These calculated values have been blurred a little, so none is exact

Crystal, Case, Functional, "Pairing energy ((In(Hf)–Cu(i))[0] formed from In(Hf)[-] + Cu(i)[+], positive = bound) [eV]"
monoclinic hafnium(IV) oxide, In(Hf)–Cu(i), approximate DFT-HSE06, 0.28